Crystal  Space group  System  Functional  Remark  Result
Ca2Sn2GeSe8  C2/m  carriers: electrons  ML-HSE06 with spin-orbit coupling where it matters, over all directions  -  CBM effective mass 0.40 m₀
BaCO3(100)/Ba2PbO4(110) interface, coincidence cell 2  -  -  ML-r²SCAN+rVV10  this method failed a lab check  W_sep 0.92 J m⁻²
AgTaO3/BaxSr1−xGeO3 (x = 0.5) heterojunction, strained to NdScO3 (001)  -  -  an ML model of a dielectric-dependent hybrid+SOC  this method failed a lab check  E_v(AgTaO3) - E_v(Ba0.5Sr0.5GeO3) 0.22 eV
Pb2TeCl2  Pnma  neutral V(Cl) center, Cl-rich  ML-r²SCAN+rVV10  -  ΔE_f 3.14 eV
HCdGaS3  Cm  (021) surface  ML-r2SCAN meta-GGA  -  ionization potential 6.44 eV
fcc Co(110)/CsPbCl3(100) stack  -  -  ML-r²SCAN+rVV10 with HSE06 band edges  this method failed a lab check  electron barrier height 0.89 eV
tetragonal BaTiO3(100)/CuGaS2(110)  -  -  ML-r²SCAN+rVV10 with HSE06 band edges  -  E_v(BaTiO3) - E_v(CuGaS2) -1.86 eV
Rh3Si  I4/mcm  (001) surface  ML-r2SCAN meta-GGA  -  vacuum work function 4.78 eV